According to ML-DFT (r2SCAN), BiFe3O6 (space group C2/m) has a cohesive energy Ec of 4.85 eV/atom.